# Neural-network predictions for real and hypothetical materials

When Cs2KBiCl6 (cesium potassium bismuth chloride) [Fm-3m] is calculated with ML-r2SCAN+rVV10, the m_e* is 0.8 m₀. When FN4Zr5 [I4/m] is calculated with ML-r²SCAN, the shear modulus of elasticity is 106 GPa. We ran ML-r2SCAN+rVV10 with HSE06 band edges on Pm-3m ScRh3(100) on P21/m V2O5(001) (remark: this method failed a lab check) and found that its n-type Schottky barrier height is 0.2 eV. We ran ML-r2SCAN+rVV10 with HSE06 band edges on the tetragonal AlInAs2 (001) [zincblende (100)]/cubic MgF2 (111) heterointerface and found that its valence-band offset (AlInAs2 minus MgF2) is 6.2 eV. When melt-quenched amorphous hafnium tantalum yttrium oxide (Hf0.44Ta0.31Y0.25O2.03) is calculated with ML-r²SCAN (remark: a learned potential made the glass), the low-frequency dielectric constant is 19. We ran ML-r2SCAN+U on CrKO7P2 [P2_1/c] and found that its estimated band gap E_g is 3.5 eV. We ran ML-r2SCAN+rVV10 with HSE06 band edges on the C15 NdMg2 (100)/rhombohedral NaYS2 (0001) interface (remark: this method failed a lab check; 4f levels left out) and found that its n-type Schottky barrier height is 0.2 eV. We ran an ML model of a dielectric-dependent hybrid + SOC on Y0.5Bi0.5InO3/K0.5Ag0.5Ta0.5Nb0.5O3 on K0.5Ag0.5NbO3(001) (remark: this method failed a lab check) and found that its conduction-band offset (K0.5Ag0.5Ta0.5Nb0.5O3 minus Y0.5Bi0.5InO3) is -1.7 eV. When Ag4Ba4Ga3LaO8 [P-1] is calculated with ML-r2SCANh, the ion-clamped dielectric constant is 5.9. We ran ML-HSE06 + SOC on the Ga0.625In0.375As/GaAs heterojunction on a (001) InP substrate (remark: this method failed a lab check) and found that its conduction-band offset (GaAs minus In0.375Ga0.625As) is 0.2 eV. When Rb2Bi2Al2O7 [Amm2] is calculated with ML-r²SCAN, the formation energy from the elements is -2.2 eV/atom. We ran ML-r2SCAN+rVV10 on bilayer Ta2PtS7 (remark: this method failed a lab check) and found that its work of adhesion is 0.32 J/m2.